These calculated values have been blurred a little, so none is exact

At the approximate HSE06 level, the Be–Sc complex (Be_Ga–Sc_Ga) in α-gallium mononitride shows a pair binding energy (positive means attraction) for (Be_Ga-Sc_Ga)^{1-} formed from Be_Ga^{1-} + Sc_Ga^{0} of 0.16 eV.

At the approximate HSE06 level, P on Si's site next to P on Si's site in alpha-quartz SiO2 (P3221) (remark: the host may rearrange around P_Si–P_Si(-2)) shows a pair binding energy (positive means attraction) for (P_Si-P_Si)^{2-} formed from P_Si^{1-} + P_Si^{1-} of 0.71 eV.

According to approximate HSE06, the Sn–Cu complex (Sn_Hf–Cu_i) in m-hafnium dioxide has a pair binding energy (positive means attraction) for (Sn_Hf-Cu_i)^{3+} formed from Sn_Hf^{0} + Cu_i^{3+} of -0.2 eV.